| compound | theory | remark | valence band offset (film relative to the substrate) [eV] |
|---|---|---|---|
| Fm-3m SrF2(110) on I-4 ZnGa2S4(100) | ML-r2SCAN+rVV10 with HSE06 band edges | - | -0.80 |
| P21/c La2Si2O7 (011)/Fd-3m Si (110) interface, fit 3 | ML-r2SCAN+rVV10 with HSE06 band edges | - | -2.47 |
| P21/c NdPO4 (001)/Fm-3m KCl (100) interface | ML-r2SCAN+rVV10 with HSE06 band edges | 4f levels left out | -0.30 |
| Ia-3 In2O3 (110)/I-42d CuAlTe2 (001) interface | ML-r2SCAN+rVV10 with HSE06 band edges | - | -2.26 |
| Fm-3m LiCl (100)/I-42m Cu2ZnGeSe4 (001) interface | ML-r2SCAN+rVV10 with HSE06 band edges | - | -3.35 |
| P63/mmc BN (0001)/I-42d AgAlTe2 (101) interface | ML-r2SCAN+rVV10 with HSE06 band edges | - | -1.44 |
| P63mc MgTe (10-10)/P42/mnm TiO2 (100) interface | ML-r2SCAN+rVV10 with HSE06 band edges | - | 2.43 |
| P21/m V2O5(001) on Pnma SrCO3(001) | ML-r2SCAN+rVV10 with HSE06 band edges | - | -1.86 |
| Fm-3m NaF (100)/F-43m AlSb (100) interface | ML-r2SCAN+rVV10 with HSE06 band edges | - | -6.12 |
| Ia-3 Dy2O3 (110)/Fd-3m Ge (110) interface, fit 4 | ML-r2SCAN+rVV10 with HSE06 band edges | 4f levels left out | -3.78 |
| P-3m1 Hf2N2S (01-11)/I-42d CuInS2 (110) interface | ML-r2SCAN+rVV10 with HSE06 band edges | - | -0.18 |
| Pa-3 MgTe2 (100)/Fd-3m ZnAl2O4 (100) interface | ML-r2SCAN+rVV10 with HSE06 band edges | - | 3.64 |
| R-3c AlF3 (10-14)/Fd-3m Si (111) interface | ML-r2SCAN+rVV10 with HSE06 band edges | - | -7.01 |
| I4mm Pb2ZrTiO6 (100) [perovskite (110)]/Pmc21 AlInN2 (100) [wurtzite (11-20)] interface | ML-r2SCAN+rVV10 with HSE06 band edges | - | -0.58 |
| Pbcn BiVO4(010) on I-42d CdGeAs2(110) | ML-r2SCAN+rVV10 with HSE06 band edges | - | -2.99 |
| Fd-3m C (110)/R-3m NaHoS2 (10-14) interface | ML-r2SCAN+rVV10 with HSE06 band edges | 4f levels left out | 0.20 |